Surrogate-model predictions

Task: estimate the ML-HSE06 result for the nearest-neighbour pair of a single Be interstitial and Al on the Mo sublattice in molybdenite (MoS2) (space group P63/mmc).
Answer: energy released by the reaction Al_Mo(-2) + Be_i(+1) → Al_Mo–Be_i(-1) 2.64 eV

Q: What does estimated HSE06 give for a Li_i interstitial beside a Li_i interstitial in monoclinic HfO2 (remark: shallow levels aren't counted)?
A: The distance of the +2/0 level below the conduction band is 0.7 eV.

Q: What does ML-estimated HSE06 give for substitutional Na on the Sn sublattice paired with Zr on the Sn site in rutile SnO2?
A: The binding energy for Na_Sn(0) + Zr_Sn(0) → Na_Sn–Zr_Sn(0) is 0.81 eV.

Q: What does ML-predicted HSE06 give for the Mn interstitial with Hf on the Al sublattice as its nearest neighbour in alpha-Al2O3 (space group R-3c)?
A: The binding energy of the neutral pair is 1.4 eV.

Q: What does ML-estimated HSE06 give for substitutional Re on the W site in the first coordination shell of Be at a site normally held by W in bulk 2H-WS2?
A: The energy gain upon Be_W(-2) + Re_W(0) → Be_W–Re_W(-2) is 1.15 eV.

Task: estimate the surrogate HSE06 result for a nearest-neighbor pair of a Na_i interstitial and Y on the Si site in alpha-quartz SiO2 (space group P3221).
Answer: equilibrium binding energy at the conduction band's bottom 0.2 eV

Q: What does surrogate HSE06 give for a nearest-neighbor pair of an O atom at an interstitial site and a S atom occupying a Ge site in diamond-cubic Ge (remark: shallow levels aren't counted)?
A: The thermodynamic charge transition level (+1/0) from the valence band is 0.3 eV.

Q: What does estimated HSE06 give for a nearest-neighbor pair of an extra, interstitial Co atom and substitutional N on the Si sublattice in diamond cubic Si (space group Fd-3m)?
A: The complex binding energy, N_Si(-1) + Co_i(+1) → N_Si–Co_i(0) is 1.57 eV.

Q: What does ML-estimated HSE06 give for Mn at a site normally held by Zn paired with Ag occupying one In site at nearest-neighbour distance in crystalline InGaZnO4, with Ga and Zn ordered in rows (remark: shallow levels aren't counted)?
A: The ε(+1/0) referenced to the valence band edge is 0.74 eV.

Task: estimate the ML-estimated HSE06 result for Au migration by the interstitial mechanism in GaP (space group F-43m) (zinc-blende, charge +1).
Answer: activation energy for migration 0.51 eV

Task: estimate the surrogate HSE06 result for one C atom in an interstitial position and F occupying one C site side by side in 4H-SiC.
Answer: binding energy (positive if they attract) (F_C(+1) + C_i(-2) → F_C–C_i(-1)) 4.81 eV

Task: estimate the ML-predicted HSE06 result for a single Te atom replacing O and one N atom in place of a host O atom side by side in m-ZrO2 (remark: shallow levels aren't counted).
Answer: +5/+3 level, VBM-referenced 1.22 eV

Task: estimate the ML-HSE06 result for the first-neighbour pair formed by one O atom in place of a host As atom and interstitial Cu in cubic BAs (space group F-43m) (remark: shallow levels aren't counted).
Answer: energy of the +1/0 transition above the valence band top 0.43 eV

Q: What does ML-HSE06 give for a nearest-neighbor pair of O in place of one C atom and N substituting for C in diamond?
A: The Fermi-level-dependent binding energy at mid-gap is 2.95 eV.

Task: estimate the ML-estimated HSE06 result for substitutional Sn on the Ga site in the first coordination shell of Sb on the Ga sublattice in hexagonal GaN (remark: shallow levels aren't counted).
Answer: ε(+3/+2) referenced to the valence band edge 2.84 eV

Q: What does ML-r2SCAN give for Ag_C + V_C complex in TiC (space group Fm-3m) (rock-salt)?
A: The hopping barrier for long-range diffusion is 5.12 eV.

Q: What does surrogate HSE06 give for a nearest-neighbor pair of an extra, interstitial Na atom and substitutional La on the In sublattice in zinc-blende InP (space group F-43m)?
A: The binding energy when E_F lies at the valence band's top is 0.08 eV.

Q: What does estimated HSE06 give for a single Se atom replacing Si and interstitial N side by side in SiGe, ordered as zinc blende (the real alloy is random)?
A: The association energy for Se_Si(+1) + N_i(0) → Se_Si–N_i(+1) is 1.15 eV.

Q: What does surrogate HSE06 give for Ta occupying one Hf site next to the Ta_Zr substitutional defect in Hf0.5Zr0.5O2 in hafnia's polar orthorhombic form, with Hf and Zr in alternate (001) planes?
A: The binding energy (positive if they attract) (Fermi level at the conduction band's bottom) is -0.57 eV.

Q: What does ML-r2SCAN give for vacancy-mediated I_Ti (V_Ti partner) in Ti (hcp)?
A: The rate-limiting migration barrier is 0.93 eV.

Task: estimate the ML-predicted HSE06 result for one Ti atom in place of a host Ga atom next to an extra Ga atom between lattice sites in β-Ga2O3.
Answer: pair binding energy for a Fermi level at the host's own trapped hole's level -0.92 eV

Q: What does ML-predicted HSE06 give for Ge on In's site next to Si on O's site in bixbyite In2O3 (remark: shallow levels aren't counted)?
A: The transition level for +1/0 relative to the VBM is 2.16 eV.

Task: estimate the estimated HSE06 result for the Cu_B-V_N pair in cubic BN.
Answer: energy gain upon Cu_B(0) + v_N(+2) → Cu_B–v_N(+2) 3.93 eV

Q: What does ML-predicted r2SCAN give for Hf migration by the interstitial mechanism in Si2N2O (space group Cmc21) (orthorhombic, charge +4)?
A: The rate-limiting migration barrier is 1.45 eV.

Q: What does surrogate HSE06 give for the nearest-neighbour configuration of the Lu_Ga substitutional defect and a vacancy left by a missing As atom in zinc-blende GaAs?
A: The binding energy at E_F = mid-gap is 0.7 eV.

Task: estimate the ML-estimated r2SCAN result for the Re_Ta-V_Ta pair in rock-salt TaC.
Answer: migration enthalpy 4.73 eV

Q: What does ML-HSE06 give for substitutional O on the N site as a nearest neighbour of a single Sr atom replacing Al in wurtzite AlN (remark: shallow levels aren't counted)?
A: The transition level above valence band (+2/+1) is 0.19 eV.

Q: What does ML-predicted DFT-HSE06 give for a pair made of a vanadium interstitial and a S dopant on an O site in cuprite cuprous oxide?
A: The binding energy of the complex (Fermi energy at mid-gap, energy cost of separating the pair) is 0.07 eV.

Q: What does ML-predicted HSE06 give for the nearest-neighbour configuration of W substituting for La and a single Mn interstitial in rhombohedral LaAlO3 (space group R-3c)?
A: The equilibrium binding energy at the conduction band's bottom is 2.03 eV.

Q: What does ML-estimated HSE06 give for interstitial Br in charge state -1 in Y3Al5O12 (space group Ia-3d) (garnet)?
A: The migration enthalpy is 0.98 eV.

Q: What does estimated HSE06 give for Zn occupying one Y site in the first coordination shell of Cl substituting for O in bixbyite Y2O3 (remark: shallow levels aren't counted)?
A: The transition level below conduction band (+2/+1) is 4.9 eV.

Q: What does ML-predicted HSE06 give for Fe at an In site next to Y replacing a Ga atom in CuAu-I ordered InGaAs2 (space group P-4m2) (an ordered alloy)?
A: The association energy for Fe_In(-1) + Y_Ga(0) → Fe_In–Y_Ga(-1) is 0.11 eV.